Surrogate-model predictions

When TiO2(100) [P4_2/mnm] covered by tetragonal CuAl2(101) is calculated with surrogate r²SCAN+rVV10 (remark: this method failed a lab check: work of separation), the interface separation energy is 1.28 J m⁻².
When L12 CuAu3(100) covered by C15 HfMo2(100) is calculated with surrogate r²SCAN+rVV10, the interface separation energy is 4.24 J m⁻².
When the interface between AgMg(110) and PbO(001) (litharge type) is calculated with surrogate r²SCAN+rVV10 (remark: this method failed a lab check: a work of adhesion's change between two substrates), the work of interfacial separation per unit area is 0.46 J m⁻².
We ran surrogate r²SCAN+rVV10 on Pm-3m PdCu3(110) on P6/mmm BaAg5(11-21) and found that its interface separation energy is 2.46 J m⁻².
When the interface between CuAu(101) and VB(101) (CrB type) is calculated with surrogate r²SCAN+rVV10 (remark: this method has passed no lab check, and failed one on pairs that react), the work of interfacial separation per unit area is 3.13 J m⁻².
We ran surrogate r²SCAN+rVV10 on tetragonal ZnCN2(110) covered by orthorhombic Ba2ZnSb2(010) and found that its interface separation energy is 0.76 J m⁻².
We ran surrogate r²SCAN+rVV10 on hexagonal AuSn(10-10) covered by antiperovskite Ti3InN(100) and found that its interface separation energy is 2.42 J m⁻².
We ran surrogate r²SCAN+rVV10 on trigonal SrMg2Sb2(0001) covered by cubic BaSnO3(110) and found that its interface separation energy is 1.17 J m⁻².
When rhombohedral B13C2(0001) covered by cubic ScAl3(110) is calculated with surrogate r²SCAN+rVV10, the interface separation energy is 3.48 J m⁻².
We ran surrogate r²SCAN+rVV10 on orthorhombic KO(111) covered by C40 TaGe2(10-11) (remark: this method failed a lab check: work of separation) and found that its interface separation energy is 0.55 J m⁻².
When orthorhombic BaSiO3(001) covered by rock-salt GdSb(100) is calculated with surrogate r²SCAN+rVV10 (remark: this method failed a lab check: work of separation), the interface separation energy is 1.02 J m⁻².
When cubic LaSb(100) covered by bcc Mo(110) is calculated with surrogate r²SCAN+rVV10, the interface separation energy is 2.23 J m⁻².
When Pm-3m HfIr3(111) on Fd-3m Si(110) is calculated with surrogate r²SCAN+rVV10 (remark: this method failed a lab check: work of separation), the interface separation energy is 4.29 J m⁻².
We ran surrogate r²SCAN+rVV10 on fcc Cu(110) covered by AlB2-type ThNi2(10-10) and found that its interface separation energy is 3.86 J m⁻².
We ran surrogate r²SCAN+rVV10 on rhombohedral TlBiTe2(10-14) covered by cubic Pd3Sn(110) (remark: this method failed a lab check: work of separation) and found that its interface separation energy is 1.79 J m⁻².
When antifluorite Li2O(111) covered by trigonal MgO2H2(0001) is calculated with surrogate r²SCAN+rVV10, the interface separation energy is 0.79 J m⁻².